Surrogate-model predictions

compound	space group	method	static εr
KGaO	C2/m	ML-r²SCAN	9.0
KClO4	I4/mmm	ML-r²SCAN	4.97
CsTlP2S6	Imm2	ML-r2SCAN and HSE06	9.2
Sr2Y4CuClO7	Pm	ML-r²SCAN	18.2